Surrogate-model predictions

At the ML-predicted r2SCAN level, the -1 state of Fe(Zn) diffusing via V(Zn) in ZnTe (F-43m) (zinc-blende) shows a migration barrier of 1.29 eV. At the ML-predicted r2SCAN level, Ga migration by the interstitial mechanism in HfSiO4 (I41/amd) (zircon-type, charge -1) shows a diffusion barrier of 0.6 eV. According to ML-estimated r2SCAN, diffusing O interstitials in charge state -2 in SiC (F-43m) (3C) has a hopping barrier for long-range diffusion of 2.43 eV. According to ML-r2SCAN, Cu_Ga with a neighbouring V_Ga with charge -5 in wurtzite GaN has a migration enthalpy of 2.04 eV. At the ML-estimated r2SCAN level, interstitial As, q = +3 in CaF2 (fluorite-type) shows an energy barrier for diffusion (excluding formation) of 1.89 eV. According to ML-predicted r2SCAN, Sr migration by the interstitial mechanism in GaP (F-43m) (zinc-blende, charge +2) has a migration barrier of 1.5 eV. At the surrogate r2SCAN level, Co in interstitial configuration with charge +1 in GeO2 (P3121) (α-quartz) shows a kinetic barrier to long-range diffusion of 0.3 eV. According to ML-estimated r2SCAN, interstitial C diffusion in ZrSiO4 (I41/amd) (zircon-type, charge +4) has an activation energy for migration of 1.89 eV.